Formula; Symmetry; Method; Result
K3In2AlTe6; I4/mcm; ML-r²SCAN; high-frequency dielectric constant ε∞ (r2SCAN) 6.34
SrZnSi3O8; P-1; ML-HSE; optical permittivity ε_opt 2.53
Cu2 Er1 Lu1 S4; P21; ML-r²SCAN; optical permittivity ε_opt 7.44
Gd4 Ho2 O33 Ti12; C2; ML-HSE; optical permittivity ε_opt 4.72
Ga2 N4 W1; Pmn21; ML-HSE; optical permittivity ε_opt 5.73
O1 Sb2 Te2; R-3m; ML-r²SCAN; high-frequency dielectric constant ε∞ (r2SCAN) 20.2
Al1 Cu1 Li2 O4; P2/m; ML-HSE06, on the structure from r2SCAN; optical permittivity ε_opt 4.72
Ba2 H1 N4 Re1; P21/m; ML-HSE; optical permittivity ε_opt 4.65
Gd1 K1 O8 W2; C2/c; ML-r2SCAN and HSE06; optical permittivity ε_opt 3.90
As2 Br1 Nd5 O10; C2/m; ML-r²SCAN; optical permittivity ε_opt 4.25
Ba3 Ni2 O9 Se1; R3m; ML-r²SCAN; optical permittivity ε_opt 5.38
Na4CoTlO5; Cmcm; ML-HSE; optical permittivity ε_opt 3.62
Ca3BeO4; Pm-3m; ML-r2SCANh; optical permittivity ε_opt 3.41
Ba2 P6 Th1; P42/nmc; ML-r2SCAN and r2SCAN+rVV10; optical permittivity ε_opt 9.5
NaGe2Br5; P1; ML-r²SCAN; high-frequency dielectric constant ε∞ (r2SCAN) 4.50
LuScTiIrO6; P-1; ML-r2SCAN+U and HSE06; optical permittivity ε_opt 5.59